Surrogate-model predictions

estimated HSE06 predicts that Na on Hf's site next to Sc on Hf's site in monoclinic HfO2 in P21/c has a neutral complex dissociation energy of 0.9 eV.

ML-predicted HSE06 predicts that a nearest-neighbor pair of Sn at a Si site and an Ag_Si substitution in diamond cubic Si in Fd-3m has a binding energy with pair and constituents neutral of 0.29 eV.

ML-HSE06 gives Ga substituting for C next to substitutional S on the C sublattice in 4H-SiC (remark: shallow levels aren't counted) a charge transition level (+2/+1) below the conduction band minimum of 2.67 eV.

estimated HSE06 gives the 1NN complex of the Fe_Al substitutional defect with the Mg-on-Al substitution in α-Al2O3 in R-3c (remark: shallow levels aren't counted) a transition level for +2/+1 relative to the VBM of 0.16 eV.